Values estimated by a neural network for known or invented materials (not simulated directly).

Crystal	Method	Remark	Hole barrier from the first layer into the second [eV]
junction between β-(AlxIn1−x)2O3 (x = 0.75) and β-AlInxGa1−xO3 (x = 0.5), pseudomorphic on β-AlIn0.25Ga0.75O3(010)	an ML model of a dielectric-dependent hybrid + SOC	this method failed a lab check	-0.19
junction between SrGeO3 and BiAlO3, pseudomorphic on SrTiO3(001)	an ML model of a dielectric-dependent hybrid + SOC	this method failed a lab check	-0.58
junction between β-AlGaO3 and β-(InxGa1−x)2O3 (x = 0.125), pseudomorphic on β-Al0.25Ga1.75O3(−201)	an ML model of a dielectric-dependent hybrid + SOC	this method failed a lab check	-0.33
junction between PbZrO3 and AgTaO3, pseudomorphic on PbSnO3(001)	an ML model of a dielectric-dependent hybrid + SOC	this method failed a lab check	0.25
junction between KTaxNb1−xO3 (x = 0.5) and NaSbO3, pseudomorphic on NaTaO3(001)	an ML model of a dielectric-dependent hybrid + SOC	this method failed a lab check	0.74
junction between β-(AlxGa1−x)2O3 (x = 0.625) and β-(AlxGa1−x)2O3 (x = 0.75), pseudomorphic on β-Al1.5In0.25Ga0.25O3(−201)	an ML model of a dielectric-dependent hybrid + SOC	this method failed a lab check	0.09
junction between CaSnO3 and BaHfxTi1−xO3 (x = 0.25), pseudomorphic on PbSnO3(001)	an ML model of a dielectric-dependent hybrid + SOC	this method failed a lab check	-0.75
junction between AgNbO3 and SrZrxSn1−xO3 (x = 0.5), pseudomorphic on NdGaO3(001)	an ML model of a dielectric-dependent hybrid + SOC	this method failed a lab check	1.58
junction between SrxCa1−xSnO3 (x = 0.5) and BaHfxTi1−xO3 (x = 0.25), pseudomorphic on Ba0.5Pb0.5TiO3(001)	an ML model of a dielectric-dependent hybrid + SOC	this method failed a lab check	-0.77
junction between β-AlxIn1−xGaO3 (x = 0.5) and β-(AlxIn1−x)2O3 (x = 0.75), pseudomorphic on β-Al0.5In0.25Ga1.25O3(010)	an ML model of a dielectric-dependent hybrid + SOC	this method failed a lab check	0.45
junction between SrSnxTi1−xO3 (x = 0.25) and NaSbO3, pseudomorphic on YAl0.25Lu0.75O3(001)	an ML model of a dielectric-dependent hybrid + SOC	this method failed a lab check	0.65
junction between β-AlGaO3 and β-Y2O3, pseudomorphic on β-Ga2O3(−201)	an ML model of a dielectric-dependent hybrid + SOC	this method failed a lab check	-0.25
junction between CaHfxTi1−xO3 (x = 0.25) and PbSnO3, pseudomorphic on SrTiO3(001)	an ML model of a dielectric-dependent hybrid + SOC	this method failed a lab check	-0.69
junction between KNbO3 and KTaxSb1−xO3 (x = 0.5), pseudomorphic on BaZrO3(001)	an ML model of a dielectric-dependent hybrid + SOC	this method failed a lab check	0.56
junction between β-(AlxGa1−x)2O3 (x = 0.625) and β-AlxIn1−xGaO3 (x = 0.75), pseudomorphic on β-Al0.75Ga1.25O3(010)	an ML model of a dielectric-dependent hybrid + SOC	this method failed a lab check	-0.11
junction between BaTixGe1−xO3 (x = 0.5) and Ba0.5Pb0.5Zr0.5Ge0.5O3, pseudomorphic on Ba0.5Ca0.5HfO3(001)	an ML model of a dielectric-dependent hybrid + SOC	this method failed a lab check	-0.26
PbTiO3/K0.5Na0.5SbO3 on SrSnO3(001)	an ML model of a dielectric-dependent hybrid + SOC	this method failed a lab check	1.51
junction between SrGeO3 and NaNbO3, pseudomorphic on LaAl0.5Ga0.5O3(001)	an ML model of a dielectric-dependent hybrid + SOC	this method failed a lab check	0.26
junction between β-(AlxGa1−x)2O3 (x = 0.25) and β-Al0.75In0.5Ga0.75O3, pseudomorphic on β-AlGaO3(001)	an ML model of a dielectric-dependent hybrid + SOC	this method failed a lab check	-0.20
junction between SrTiO3 and NaTaO3, pseudomorphic on SrHf0.25Sn0.75O3(001)	an ML model of a dielectric-dependent hybrid + SOC	this method failed a lab check	0.41
junction between β-AlGaO3 and β-Al1.5In0.25Ga0.25O3, pseudomorphic on β-Al0.5Ga1.5O3(010)	an ML model of a dielectric-dependent hybrid + SOC	this method failed a lab check	0.19
junction between LaAlxSc1−xO3 (x = 0.5) and BaSnO3, pseudomorphic on SrHfO3(001)	an ML model of a dielectric-dependent hybrid + SOC	this method failed a lab check	0.55
junction between BiScO3 and NaTaO3, pseudomorphic on KTaO3(001)	an ML model of a dielectric-dependent hybrid + SOC	this method failed a lab check	0.83
junction between PbZrxTi1−xO3 (x = 0.75) and SrHfO3, pseudomorphic on SrSnO3(001)	an ML model of a dielectric-dependent hybrid + SOC	this method failed a lab check	1.34